Machine-learning estimates, not calculations

Formula, Functional, Remark, Result
hexagonal Nd(0001)/tetragonal Zr2Ni(101) junction, ML-predicted r²SCAN+rVV10, -, ideal work of separation (W_sep) 2.66 J/m2
P63/mmc Ti2GaN(0001) on P63mc MoN(10-11), ML-predicted r²SCAN+rVV10, -, ideal work of separation (W_sep) 5.16 J/m2
P-3m1 Sb2Te(0001) on F-43m ZnS(111)B, ML-predicted r²SCAN+rVV10, this method failed a lab check: work of separation, ideal work of separation (W_sep) 0.41 J/m2
orthorhombic TaNi3(100)/hexagonal Mo2GaC(0001) junction, ML-predicted r²SCAN+rVV10, -, ideal work of separation (W_sep) 5.35 J/m2
orthorhombic ZrGe(110)/cubic Nb3Sn(100) junction, ML-predicted r²SCAN+rVV10, -, ideal work of separation (W_sep) 3.51 J/m2
tetragonal YB4(100)/hexagonal NbN(10-10) junction, ML-predicted r²SCAN+rVV10, -, ideal work of separation (W_sep) 2.1 J/m2
Ba(110)–rutile-structured SiO2(110) interface, ML-predicted r²SCAN+rVV10, this method failed a lab check: a work of adhesion's change between two substrates, separation work 1.19 J/m2
trigonal Ta2N(0001)/cubic LaZn(111) junction, ML-predicted r²SCAN+rVV10, -, ideal work of separation (W_sep) 3.15 J/m2
tetragonal Ba2Nb5O9(001)/hexagonal Pt2B(10-10) junction, ML-predicted r²SCAN+rVV10, -, ideal work of separation (W_sep) 1.89 J/m2
rhombohedral PtCoO2(01-12)/orthorhombic Zn2SnO4(100) [spinel (110)] junction, ML-predicted r²SCAN+rVV10, this method failed a lab check: work of separation, ideal work of separation (W_sep) 1.5 J/m2
rhombohedral RbLaO2(10-14)/monoclinic TiS3(001) junction, ML-predicted r²SCAN+rVV10, -, ideal work of separation (W_sep) 0.55 J/m2
Fm-3m YN(100) on P42/mnm RuIn3(101), ML-predicted r²SCAN+rVV10, -, ideal work of separation (W_sep) 1.21 J/m2
orthorhombic Rb2Se3(110)/trigonal Nd2O2Se(0001) junction, ML-predicted r²SCAN+rVV10, -, ideal work of separation (W_sep) 0.62 J/m2
hexagonal C(0001)/hexagonal Mg(10-11) junction, ML-predicted r²SCAN+rVV10, -, ideal work of separation (W_sep) 0.36 J/m2
rhombohedral NaHoS2(0001)/cubic GaAs(111)B junction, ML-predicted r²SCAN+rVV10, -, ideal work of separation (W_sep) 0.81 J/m2
monoclinic TaTe2(20-1)/cubic DyH2(111) junction, ML-predicted r²SCAN+rVV10, -, ideal work of separation (W_sep) 1.32 J/m2
cubic ZrB12(110)/hexagonal SrPd5(10-10) junction, ML-predicted r²SCAN+rVV10, -, ideal work of separation (W_sep) 3.67 J/m2
orthorhombic AuSn4(010)/cubic Si(110) junction, ML-predicted r²SCAN+rVV10, this method failed a lab check: work of separation, ideal work of separation (W_sep) 1.61 J/m2
hexagonal Ti(0001)/cubic K2O(111) junction, ML-predicted r²SCAN+rVV10, this method failed a lab check: work of separation, ideal work of separation (W_sep) 0.55 J/m2
cubic Mo3Si(110)/cubic Ca(111) junction, ML-predicted r²SCAN+rVV10, -, ideal work of separation (W_sep) 2.45 J/m2
orthorhombic ZrSi2(010)/orthorhombic PtGe(001) junction, ML-predicted r²SCAN+rVV10, -, ideal work of separation (W_sep) 2.87 J/m2
Pbcn Mo2C(111) on R-3m LiPb(10-11), ML-predicted r²SCAN+rVV10, -, ideal work of separation (W_sep) 2.44 J/m2
Fm-3m Pt(100) on Pa-3 MgSe2(100), ML-predicted r²SCAN+rVV10, this method failed a lab check: work of separation, ideal work of separation (W_sep) 2.17 J/m2
hexagonal Ti3Se4(11-20)/rhombohedral MoB2(10-11) junction, ML-predicted r²SCAN+rVV10, -, ideal work of separation (W_sep) 2.1 J/m2